# ML estimates for known or invented materials

a-MgO-TeO<sub>2</sub>-Al<sub>2</sub>O<sub>3</sub>-La<sub>2</sub>O<sub>3</sub> (40.2 mol% TeO<sub>2</sub>, 4.3 mol% Al<sub>2</sub>O<sub>3</sub> and 4.3 mol% La<sub>2</sub>O<sub>3</sub>, balance MgO)
functional: an ML model of a learned potential
density: 4.31 g/cm3